Surrogate-model predictions for materials that may not exist.

When indium arsenide (001) covered by TaSn₂ is calculated with ML-r²SCAN, the γ_int is 0.75 J m⁻². We ran ML-r²SCAN on HfSi on GaN(000-1) and found that its γ_int is 0.47 J m⁻². We ran ML-r²SCAN on cadmium telluride (001) covered by dicopper antimonide and found that its γ_int is 0.52 J m⁻². We ran ML-r²SCAN on silicon(111) covered by vanadium digermanide, with interfacial Ge and found that its γ_int is 1.07 J m⁻².